# Predictions of a model fitted to DFT for real and hypothetical materials

In0.3125Al0.5Ga0.1875As0.1875P0.8125–InGaAs (In content 25%) heterointerface on GaAs(110) | ML-HSE06+SOC (remark: this method failed a lab check) | ΔE_v (first layer relative to the second layer): -0.8 eV